Machine-learning estimates, not calculations

[ML-HSE06] 4H-SiC, complex of Bi at a C site and a Pt atom occupying a C site: pair binding energy for a Fermi level at mid-gap = 0.51 eV
[ML-predicted r2SCAN] zinc-blende ZnTe, S_i, q = +1: migration barrier = 0.58 eV
[surrogate HSE06] rutile GeO2, Ba on Ge's site next to Sb on Ge's site: pair binding energy (Ba_Ge(-1) + Sb_Ge(+1) → Ba_Ge–Sb_Ge(0)) = 0.56 eV
[ML-estimated HSE06] Hf0.5Zr0.5O2 in hafnia's polar orthorhombic form, with Hf and Zr in alternate (001) planes, vacancy left by a missing Hf atom and a single Hf vacancy on neighbouring sites (remark: shallow levels aren't counted): -1/-2 transition level relative to the CBM (downward) = 3.98 eV
[estimated HSE06] In0.5Ga0.5As, with In and Ga in alternate (001) planes (the real alloy is mostly random), V_Ga-V_Ga complex: association energy for v_Ga(-1) + v_Ga(-1) → v_Ga–v_Ga(-2) = 0.61 eV
[ML-estimated HSE06] monoclinic ZrO2, As_Zr-Hf_Zr pair: binding energy (Fermi level at the host's own trapped hole's level) = 0.03 eV
[ML-HSE06] rutile SnO2, N on O's site next to N on O's site (remark: shallow levels aren't counted): transition level for +4/+3 relative to the VBM = 1.19 eV
[ML-estimated HSE06] cubic BN, Be at a site normally held by B and a single Li interstitial on neighbouring sites: fixed-charge binding energy (q = 0) = 1.25 eV